Estimated by a model fitted to DFT

At the ML-r2SCAN+rVV10 level, the tetragonal Bi₂O₂Te(101)/scheelite-type CaZnF₄(112) interface shows an interface separation energy of 0.44 J/m2. At the ML-r2SCAN+rVV10 level, P-3m1 PtSe2(0001) on P-3m1 MgAl2C2(0001) (remark: this method failed a lab check: work of separation) shows an interface separation energy of 0.73 J/m2. At the ML-r2SCAN+rVV10 level, the tetragonal Cs₂HgO₂(110)/rhombohedral CaSnF₆(011̄2) interface shows an interface separation energy of 0.58 J/m2. According to ML-r2SCAN+rVV10, the MoSi2-type TaNi₂(001)/monoclinic Sc₂Si₂O₇(010) interface (remark: this method failed a lab check: work of separation) has an interface separation energy of 1.62 J/m2. According to ML-r2SCAN+rVV10, the fcc Pd(110)/D022 NbGa₃(101) interface has an interface separation energy of 4.31 J/m2. At the ML-r2SCAN+rVV10 level, the cubic SrPd₂(100)/cubic LaRu₂(110) interface shows an interface separation energy of 2.69 J/m2. According to ML-r2SCAN+rVV10, the cubic YIr₂(110)/tetragonal TiGa₃(112) interface has an interface separation energy of 3.78 J/m2. According to ML-r2SCAN+rVV10, Cd(0001) on ZrO2(−111) (baddeleyite structure) (remark: this method failed a lab check: a work of adhesion's change between two substrates) has a work of interfacial separation per unit area of 0.55 J/m2. According to ML-r2SCAN+rVV10, I4/mmm La2O2Te(102) on P-3m1 CaCd2P2(0001) has an interface separation energy of 0.79 J/m2. At the ML-r2SCAN+rVV10 level, the trigonal Sc₂C(0001)/monoclinic TaAs₂(201̄) interface shows an interface separation energy of 3.37 J/m2. At the ML-r2SCAN+rVV10 level, Pnma ZrGe(110) on Cmcm ZrSi2(010) shows an interface separation energy of 2.61 J/m2. According to ML-r2SCAN+rVV10, the C15 YNi₂(100)/orthorhombic ScGe(001) interface has an interface separation energy of 2.64 J/m2. According to ML-r2SCAN+rVV10, the C15 HfMo₂(110)/orthorhombic In₄Te₃(010) interface (remark: this method failed a lab check: work of separation) has an interface separation energy of 1.96 J/m2. According to ML-r2SCAN+rVV10, the tetragonal Nb₃B₂(111)/orthorhombic Cu₃Sn(001) interface has an interface separation energy of 3.41 J/m2. At the ML-r2SCAN+rVV10 level, P4/mbm V3B2(100) on I-42d CuBS2(110) (remark: this method failed a lab check: work of separation) shows an interface separation energy of 2.6 J/m2. At the ML-r2SCAN+rVV10 level, Fd-3m PrMg2(100) on Pm-3m RuAl(110) shows an interface separation energy of 3.13 J/m2. According to ML-r2SCAN+rVV10, the trigonal Zr₅Te₆(112̄0)/rock-salt KI(110) interface (remark: this method failed a lab check: work of separation) has an interface separation energy of 0.42 J/m2. According to ML-r2SCAN+rVV10, the cubic SrTl(111)/α-SeO₂(100) interface (remark: this method failed a lab check: work of separation) has an interface separation energy of 2.25 J/m2. According to ML-r2SCAN+rVV10, the cubic MgAu(110)/hexagonal MnTe(0001) interface (remark: this method failed a lab check: work of separation) has an interface separation energy of 0.66 J/m2. According to ML-r2SCAN+rVV10, the fcc Pb(100)/cubic Ir(110) interface has an interface separation energy of 3.04 J/m2. At the ML-r2SCAN+rVV10 level, the hexagonal ZrB₂(0001)/WC-type ZrTe(101̄1) interface shows an interface separation energy of 3.82 J/m2. According to ML-r2SCAN+rVV10, the NaTl-type LiGa(111)/C15 LuIr₂(100) interface has an interface separation energy of 2.85 J/m2. At the ML-r2SCAN+rVV10 level, the tetragonal NbPd₃(001)/cubic CoSi₂(111) interface shows an interface separation energy of 3.84 J/m2. According to ML-r2SCAN+rVV10, P-6m2 TaN(10-10) on I4/mcm Ta2Si(211) has an interface separation energy of 3.05 J/m2. According to ML-r2SCAN+rVV10, the D022 NbGa₃(112)/orthorhombic ZnGeN₂(010) interface (remark: this method failed a lab check: work of separation) has an interface separation energy of 2.22 J/m2. At the ML-r2SCAN+rVV10 level, the hexagonal Ru(0001)/tetragonal Cu₂ZnGeSe₄(001) interface (remark: this method failed a lab check: work of separation) shows an interface separation energy of 1.86 J/m2. At the ML-r2SCAN+rVV10 level, a NiAl(110) coating on Al-terminated Ta₂AlC(0001) (remark: this method has passed no lab check, and failed one on pairs that react) shows a work of interfacial separation per unit area of 3.12 J/m2. According to ML-r2SCAN+rVV10, the fcc Ag(100)/bcc Li(110) interface has an interface separation energy of 1.96 J/m2. At the ML-r2SCAN+rVV10 level, the cubic YB₆(111)/trigonal MgAl₂C₂(0001) interface (remark: this method failed a lab check: work of separation) shows an interface separation energy of 1.5 J/m2. At the ML-r2SCAN+rVV10 level, the cubic TiRu(100)/tetragonal AlInP₂(100) [zincblende (110)] interface (remark: this method failed a lab check: work of separation) shows an interface separation energy of 3.32 J/m2. At the ML-r2SCAN+rVV10 level, the orthorhombic SrSn(010)/orthorhombic W₂C(010) interface shows an interface separation energy of 2.26 J/m2. According to ML-r2SCAN+rVV10, the cubic Cu₃Au(100)/anti-ThCr2Si2-type La₂BiO₂(101) interface has an interface separation energy of 1.69 J/m2.